According to ML-HSE06+SOC, In0.25Ga0.75N/In0.1875Al0.8125N on GaN(0001) (remark: this method failed a lab check) has a valence band offset E<sub>v</sub>(In<sub>0.25</sub>Ga<sub>0.75</sub>N) − E<sub>v</sub>(In<sub>0.1875</sub>Al<sub>0.8125</sub>N) of 0.56 eV.
At the ML-HSE06+SOC level, the Al<sub>0.75</sub>In<sub>0.25</sub>As/Ga<sub>0.8125</sub>In<sub>0.1875</sub>P heterojunction, strained to Si<sub>0.75</sub>Ge<sub>0.25</sub> (001) (remark: this method failed a lab check) shows a valence band offset E<sub>v</sub>(In<sub>0.25</sub>Al<sub>0.75</sub>As) − E<sub>v</sub>(In<sub>0.1875</sub>Ga<sub>0.8125</sub>P) of 0.26 eV.
According to ML-HSE06+SOC, the In<sub>0.625</sub>Ga<sub>0.375</sub>P<sub>0.875</sub>Sb<sub>0.125</sub>/Ge<sub>0.84375</sub>Si<sub>0.15625</sub> heterojunction, strained to In<sub>0.5625</sub>Al<sub>0.0625</sub>Ga<sub>0.375</sub>As (001) (remark: this method failed a lab check) has a valence band offset E<sub>v</sub>(In<sub>0.625</sub>Ga<sub>0.375</sub>P<sub>0.875</sub>Sb<sub>0.125</sub>) − E<sub>v</sub>(Si<sub>0.15625</sub>Ge<sub>0.84375</sub>) of -0.63 eV.
At the ML-HSE06+SOC level, the Ga<sub>0.5</sub>In<sub>0.5</sub>As/In<sub>0.3125</sub>Al<sub>0.4375</sub>Ga<sub>0.25</sub>As<sub>0.5</sub>Sb<sub>0.5</sub> heterojunction, strained to GaAs (001) (remark: this method failed a lab check) shows a valence band offset E<sub>v</sub>(In<sub>0.5</sub>Ga<sub>0.5</sub>As) − E<sub>v</sub>(In<sub>0.3125</sub>Al<sub>0.4375</sub>Ga<sub>0.25</sub>As<sub>0.5</sub>Sb<sub>0.5</sub>) of -0.39 eV.
At the ML-HSE06+SOC level, the Ga<sub>0.5625</sub>In<sub>0.4375</sub>As/InAs heterojunction, strained to GaAs<sub>0.8125</sub>Sb<sub>0.1875</sub> (001) (remark: this method failed a lab check) shows a valence band offset E<sub>v</sub>(In<sub>0.4375</sub>Ga<sub>0.5625</sub>As) − E<sub>v</sub>(InAs) of -0.18 eV.
At the ML-HSE06+SOC level, the GaAs/AlSb<sub>0.125</sub>As<sub>0.875</sub> heterojunction, strained to Ge (110) (remark: this method failed a lab check) shows a valence band offset E<sub>v</sub>(GaAs) − E<sub>v</sub>(AlAs<sub>0.875</sub>Sb<sub>0.125</sub>) of 0.28 eV.
According to ML-HSE06+SOC, the MgSe<sub>0.6875</sub>S<sub>0.3125</sub>/ZnS<sub>0.6875</sub>Se<sub>0.0625</sub>Te<sub>0.25</sub> heterojunction, strained to GaAs (110) (remark: this method failed a lab check) has a valence band offset E<sub>v</sub>(MgS<sub>0.3125</sub>Se<sub>0.6875</sub>) − E<sub>v</sub>(ZnS<sub>0.6875</sub>Se<sub>0.0625</sub>Te<sub>0.25</sub>) of -1.14 eV.
At the ML-HSE06+SOC level, In0.1875Ga0.8125As0.5625P0.4375/In0.4375Al0.1875Ga0.375As on GaAs(001) (remark: this method failed a lab check) shows a valence band offset E<sub>v</sub>(In<sub>0.1875</sub>Ga<sub>0.8125</sub>As<sub>0.5625</sub>P<sub>0.4375</sub>) − E<sub>v</sub>(In<sub>0.4375</sub>Al<sub>0.1875</sub>Ga<sub>0.375</sub>As) of -0.22 eV.
According to ML-HSE06+SOC, the GaSb/Al<sub>0.0625</sub>Ga<sub>0.9375</sub>P<sub>0.125</sub>As<sub>0.875</sub> heterojunction, strained to In<sub>0.375</sub>Al<sub>0.625</sub>Sb (001) (remark: this method failed a lab check) has a valence band offset E<sub>v</sub>(GaSb) − E<sub>v</sub>(Al<sub>0.0625</sub>Ga<sub>0.9375</sub>P<sub>0.125</sub>As<sub>0.875</sub>) of 0.18 eV.
According to ML-HSE06+SOC, the Cd<sub>0.375</sub>Zn<sub>0.625</sub>Se/Al<sub>0.6875</sub>In<sub>0.3125</sub>As heterojunction, strained to InAs (001) (remark: this method failed a lab check) has a valence band offset E<sub>v</sub>(Zn<sub>0.625</sub>Cd<sub>0.375</sub>Se) − E<sub>v</sub>(In<sub>0.3125</sub>Al<sub>0.6875</sub>As) of -0.53 eV.
According to ML-HSE06+SOC, the Cd<sub>0.6875</sub>Zn<sub>0.3125</sub>Se/Al<sub>0.75</sub>Ga<sub>0.25</sub>As<sub>0.625</sub>Sb<sub>0.375</sub> heterojunction, strained to GaAs (001) (remark: this method failed a lab check) has a valence band offset E<sub>v</sub>(Zn<sub>0.3125</sub>Cd<sub>0.6875</sub>Se) − E<sub>v</sub>(Al<sub>0.75</sub>Ga<sub>0.25</sub>As<sub>0.625</sub>Sb<sub>0.375</sub>) of -1.01 eV.
At the ML-HSE06+SOC level, the GaP<sub>0.125</sub>As<sub>0.875</sub>/Ga<sub>0.75</sub>Al<sub>0.25</sub>P heterojunction, strained to In<sub>0.1875</sub>Al<sub>0.8125</sub>P (001) (remark: this method failed a lab check) shows a valence band offset E<sub>v</sub>(GaAs<sub>0.875</sub>P<sub>0.125</sub>) − E<sub>v</sub>(Al<sub>0.25</sub>Ga<sub>0.75</sub>P) of 0.60 eV.
According to ML-HSE06+SOC, the Ga<sub>0.9375</sub>In<sub>0.0625</sub>As/Hg<sub>0.125</sub>Mg<sub>0.875</sub>S<sub>0.6875</sub>Te<sub>0.3125</sub> heterojunction, strained to In<sub>0.125</sub>Ga<sub>0.875</sub>As (001) (remark: this method failed a lab check) has a valence band offset E<sub>v</sub>(In<sub>0.0625</sub>Ga<sub>0.9375</sub>As) − E<sub>v</sub>(Hg<sub>0.125</sub>Mg<sub>0.875</sub>S<sub>0.6875</sub>Te<sub>0.3125</sub>) of 0.82 eV.
According to ML-HSE06+SOC, the Si/In<sub>0.125</sub>Al<sub>0.6875</sub>Ga<sub>0.1875</sub>P heterojunction, strained to Si (001) (remark: this method failed a lab check) has a valence band offset E<sub>v</sub>(Si) − E<sub>v</sub>(In<sub>0.125</sub>Al<sub>0.6875</sub>Ga<sub>0.1875</sub>P) of 0.40 eV.
According to ML-HSE06+SOC, the GaSb<sub>0.5</sub>As<sub>0.5</sub>/AlSb<sub>0.875</sub>As<sub>0.125</sub> heterojunction, strained to InSb (001) (remark: this method failed a lab check) has a valence band offset E<sub>v</sub>(GaAs<sub>0.5</sub>Sb<sub>0.5</sub>) − E<sub>v</sub>(AlAs<sub>0.125</sub>Sb<sub>0.875</sub>) of 0.43 eV.
At the ML-HSE06+SOC level, In0.8125Ga0.1875As0.0625P0.9375/In0.1875Al0.8125As0.5Sb0.5 on In0.625Al0.375As(001) (remark: this method failed a lab check) shows a valence band offset E<sub>v</sub>(In<sub>0.8125</sub>Ga<sub>0.1875</sub>As<sub>0.0625</sub>P<sub>0.9375</sub>) − E<sub>v</sub>(In<sub>0.1875</sub>Al<sub>0.8125</sub>As<sub>0.5</sub>Sb<sub>0.5</sub>) of -0.38 eV.
According to ML-HSE06+SOC, the Ge<sub>0.5</sub>Si<sub>0.5</sub>/Ge<sub>0.21875</sub>Si<sub>0.78125</sub> heterojunction, strained to Ge (001) (remark: this method failed a lab check) has a valence band offset E<sub>v</sub>(Si<sub>0.5</sub>Ge<sub>0.5</sub>) − E<sub>v</sub>(Si<sub>0.78125</sub>Ge<sub>0.21875</sub>) of 0.13 eV.
According to ML-HSE06+SOC, the GaSb<sub>0.5625</sub>As<sub>0.4375</sub>/Al<sub>0.625</sub>Ga<sub>0.375</sub>As<sub>0.75</sub>Sb<sub>0.25</sub> heterojunction, strained to In<sub>0.5</sub>Al<sub>0.5</sub>As (001) (remark: this method failed a lab check) has a valence band offset E<sub>v</sub>(GaAs<sub>0.4375</sub>Sb<sub>0.5625</sub>) − E<sub>v</sub>(Al<sub>0.625</sub>Ga<sub>0.375</sub>As<sub>0.75</sub>Sb<sub>0.25</sub>) of 0.48 eV.
At the ML-HSE06+SOC level, the In<sub>0.6875</sub>Al<sub>0.3125</sub>P<sub>0.875</sub>Sb<sub>0.125</sub>/Al<sub>0.3125</sub>In<sub>0.6875</sub>As heterojunction, strained to In<sub>0.25</sub>Ga<sub>0.75</sub>As (001) (remark: this method failed a lab check) shows a valence band offset E<sub>v</sub>(In<sub>0.6875</sub>Al<sub>0.3125</sub>P<sub>0.875</sub>Sb<sub>0.125</sub>) − E<sub>v</sub>(In<sub>0.6875</sub>Al<sub>0.3125</sub>As) of -0.20 eV.
At the ML-HSE06+SOC level, the Ge/Ge<sub>0.34375</sub>Si<sub>0.65625</sub> heterojunction, strained to Si (001) (remark: this method failed a lab check) shows a valence band offset E<sub>v</sub>(Ge) − E<sub>v</sub>(Si<sub>0.65625</sub>Ge<sub>0.34375</sub>) of 0.70 eV.
At the ML-HSE06+SOC level, GaAs/In0.125Al0.875As0.3125P0.6875 on GaAs(001) (remark: this method failed a lab check) shows a valence band offset E<sub>v</sub>(GaAs) − E<sub>v</sub>(In<sub>0.125</sub>Al<sub>0.875</sub>As<sub>0.3125</sub>P<sub>0.6875</sub>) of 0.74 eV.
According to ML-HSE06+SOC, the ZnTe<sub>0.3125</sub>Se<sub>0.6875</sub>/Al<sub>0.6875</sub>In<sub>0.3125</sub>As heterojunction, strained to In<sub>0.625</sub>Ga<sub>0.375</sub>P (001) (remark: this method failed a lab check) has a valence band offset E<sub>v</sub>(ZnSe<sub>0.6875</sub>Te<sub>0.3125</sub>) − E<sub>v</sub>(In<sub>0.3125</sub>Al<sub>0.6875</sub>As) of -0.13 eV.
At the ML-HSE06+SOC level, Si0.5625Ge0.4375/Si0.25Ge0.71875Sn0.03125 on Si0.25Ge0.75(001) (remark: this method failed a lab check) shows a valence band offset E<sub>v</sub>(Si<sub>0.5625</sub>Ge<sub>0.4375</sub>) − E<sub>v</sub>(Si<sub>0.25</sub>Ge<sub>0.71875</sub>Sn<sub>0.03125</sub>) of -0.26 eV.
According to ML-HSE06+SOC, the InP<sub>0.375</sub>As<sub>0.625</sub>/InP<sub>0.6875</sub>As<sub>0.3125</sub> heterojunction, strained to GaSb (001) (remark: this method failed a lab check) has a valence band offset E<sub>v</sub>(InAs<sub>0.625</sub>P<sub>0.375</sub>) − E<sub>v</sub>(InAs<sub>0.3125</sub>P<sub>0.6875</sub>) of 0.07 eV.